Learned estimates of DFT results for real and hypothetical materials (not simulated directly):

ML-r²SCAN+rVV10 gives a-Ta0.86La0.1Al0.04O2.36 (remark: a learned potential made the glass) a density of 7.32 g/cm³.
ML-HSE06 gives Rb2LiPS4 (I4122) an electronic permittivity of 3.41.
ML-r2SCAN gives a stack with a mixed oxide of lithium (75%) and dysprosium (25%) between amorphous SiO2 and amorphous HfO2 (remark: a learned potential made the glass; this method failed a lab check; the HfO2 is largely crystalline) a threshold shift of -0.763 V.
ML-r²SCAN+rVV10 with HSE06 band edges predicts that ZrMo2(111) [Fd-3m] deposited on Ba2PbO4(112) [I4/mmm] (remark: this method failed a lab check) has an electron barrier of -0.35 eV.
ML-HSE06, on the structure from r²SCAN+U predicts that C6H5N3O3 (P21/c) has an electronic permittivity of 3.05.
ML-HSE06 predicts that Lu2Ti2SiO9 (C2/m) has an estimated band gap of 4.42 eV.
ML-r2SCAN gives SrPd4Pb2 (I4/mcm) a bulk modulus of 87 GPa.
ML-HSE06 predicts that Tl2Se2O7 (P-1) has an electronic permittivity of 3.23.
ML-r2SCAN predicts that Rb3TmSi2O7 (Fmm2) has a hole mass of 5.9 m_e.
ML-r²SCAN with HSE06 band edges predicts that interstitial K in KNa2P3C9 (P-1) (at the defect's most favorable μ limit) (remark: further charges may be stable) has a formation energy with Fermi level in mid gap of 2.04 eV.
ML-r2SCAN gives a film of AuSr on SiO2 (remark: a learned potential made the glass) a unrelaxed work of separation of 1.84 J/m².
ML-TASK gives BeSrGaCN (P3m1) an estimated band gap of 1.55 eV.
ML-r2SCAN predicts that V3Co5B2 (P4/mbm) has a formation energy of -0.28 eV per atom.
ML-r2SCAN gives Th2Hf2Cu2O (I4/mmm) an estimated band gap of 0.00 eV.
ML-r2SCAN predicts that amorphous SiO2/HfO2 with an oxide layer of 50% Nb and 50% Tm, at 10.9×10¹⁴ cations/cm² (remark: a learned potential made the glass; this method failed a lab check; the HfO2 is largely crystalline) has a threshold shift of -0.078 V.
ML-r²SCAN+rVV10 predicts that BL CoGa2S4 (remark: this method failed a lab check) has a work of separation of 0.285 J/m².